cubic CaTe(100) on hexagonal ZnS(101̄0) [4H polytype] by ML-r²SCAN+rVV10 with HSE06 band edges => VBO (CaTe − ZnS) 1.2 eV